Estimates for ideal, clean interfaces

crystal & method & remark & work of separation [J/m²] \\
\hline
P63/mmc La (0001) on top of Pm-3m HoMg (110) & ML-predicted r²SCAN+rVV10 & - & 1.8 \\
I-4 Ni3P(110) on P63/mmc Ti2GaN(0001) & ML-predicted r²SCAN+rVV10 & - & 4.6 \\
Pm-3n V3Sn (110) on top of Pm-3m ZrRh3 (111) & ML-predicted r²SCAN+rVV10 & - & 5 \\
P63/mmc Ti2AlC(0001) on I-42d MgSiAs2(100) & ML-predicted r²SCAN+rVV10 & this method failed a lab check: work of separation & 3.5 \\
Fm-3m Th (100) on top of I4/mcm Mo5Si3 (110) & ML-predicted r²SCAN+rVV10 & - & 3.2 \\
Zr (0001) on SiO2 (110) (rutile structure) & ML-predicted r²SCAN+rVV10 & this method failed a lab check: a work of adhesion's change between two substrates & 2.3 \\
R-3m KHoS2 (10-14) on top of Pm-3m CsAu (110) & ML-predicted r²SCAN+rVV10 & - & 0.5 \\
Pm-3n Mo3Ga(100) on Fm-3m NbN(100) & ML-predicted r²SCAN+rVV10 & - & 3.1 \\
P63/mmc Zr (10-10) on top of Pmc21 AlGaN2 (100) [wurtzite (11-20)] & ML-predicted r²SCAN+rVV10 & this method failed a lab check: work of separation & 3.1 \\
Cmcm VB(111) on Im-3m Fe(110) & ML-predicted r²SCAN+rVV10 & - & 5.2 \\
P4/nmm TaMoN (001) on top of Pmmn Cu3Sn (001) & ML-predicted r²SCAN+rVV10 & - & 1.3 \\
Sc (0001) on Ta2O5 (110) (B-type pentoxide type) & ML-predicted r²SCAN+rVV10 & this method failed a lab check: a work of adhesion's change between two substrates & 2.8 \\